Estimates from a network trained on simulations for real and hypothetical materials (not calculations).

At the ML-r2SCAN level, CrCu5GaO10Sn3 in Ia-3 shows a bulk modulus of 129 GPa. At the ML-r2SCAN+D3 level, amorphous Ge21Ga18S27As34 (remark: a learned potential made the glass) shows an estimated gap without tail states of 1.6 eV. At the ML model of the study of adsorption in HSE06+D4 (starting from r2SCAN+rVV10's structures) level, the MgPd4 (100) surface in P21/c shows an adsorption energy of CO by HSE06+D4 of -2.0 eV. According to ML-r2SCAN, Ti and W on each other's sites in Ti2WHg in P4/mmm (charge: 0) has an energy to exchange two nearby atoms of 0.1 eV. At the ML model of a dielectric-dependent hybrid with spin–orbit coupling level, BaZrO3/SrSnO3 on Ba0.5Pb0.5SnO3(001) (remark: this method failed a lab check) shows a hole barrier from the first layer into the second of 0.2 eV. At the ML-r2SCAN level, the Ba9Re7 (110) surface in I4/mmm shows a surface energy of 0.3 J/m2. At the ML-HSE06 level, C14ClLi15MgN2O in P-1 shows an estimated band gap of 2.5 eV. At the ML-r2SCAN level, the B–Pt exchange defect in B2Pt2Sr in Fddd (charge: 0) shows an energy to exchange two nearby atoms of 2.6 eV. At the ML-r2SCAN level, the Zn–Sr exchange defect in Mg3SrZn in P21/m (charge: 0) shows an energy to exchange two nearby atoms of 1.9 eV. At the ML-r2SCAN+rVV10 level, amorphous Zr90Ga10 oxide (remark: a learned potential made the glass) shows a Young's modulus of 138 GPa. At the ML-r2SCAN+rVV10 level, (Y2O3)0.527(WO3)0.29(GeO2)0.183 glass (remark: a learned potential made the glass) shows a density of 5.6 g/cm³. According to ML-HSE06 with spin–orbit coupling, InP/MgS0.625Se0.375 on InP(001) (remark: this method failed a lab check) has a hole barrier from the first layer into the second of 1.5 eV. According to ML-r2SCAN, In3Pd4Y2 in Cmce has a bulk modulus of 107 GPa. At the ML-r2SCAN level, the Vac_Nb^{0} defect in LuNb2O11RbTaY in P-1 (Nb-rich conditions) shows a defect formation energy of 14.4 eV. According to ML-r2SCAN+rVV10, (Ta2O5)0.571(Bi2O3)0.333(TiO2)0.095 glass (remark: a learned potential made the glass) has a density of 8.0 g/cm³. According to ML-r2SCAN, Cs3Ge3N2O13Tl3 in C2 has a hole mass of 6 m_e. At the ML model of a learned potential level, Ge28As5Te67 glass (at.%) shows a density of 5.3 g/cm³. At the ML-r2SCAN, quasi-harmonic to first order level, Mg6Sn5 in C2/c shows a mean linear thermal expansion at 300 K by r2SCAN of 20 10⁻⁶/K. At the ML-r2SCAN level, CdNNaO4 in Cmcm (remark: without LO-TO splitting) shows a top optical phonon of 1300 cm-1. According to ML-r2SCAN+rVV10, (SiO2)0.639(B2O3)0.204(Al2O3)0.156 glass (remark: a learned potential made the glass) has a density of 2.2 g/cm³. According to ML-HSE06 on a learned potential's paths, vacancy-mediated Ca self-diffusion in Ca2O5Tm2 in Ima2 (ion charge: 2, path: the easiest) has a migration barrier of 1.3 eV. At the ML-r2SCAN level, Ba5Sr4U3Cu3Au in P4mm shows a plasma frequency of 1.6 eV. According to ML-r2SCAN on a learned potential's paths, vacancy-mediated O self-diffusion in Ba3O36Ta4V9 in P4/mmm (path: the easiest) has a migration barrier of 0.8 eV. At the ML-r2SCAN level, the Ba3O4Zn (10-14) surface in R-3c shows an ionization energy of 2.9 eV.